# Surrogate-model predictions for known or invented materials (not simulated directly)

| formula | theory | remark | εs |
|---|---|---|---|
| amorphous 51.9Ga2O3·36.8In2O3·11.3ZnO | ML-r2SCAN | a learned potential made the glass | 13.5 |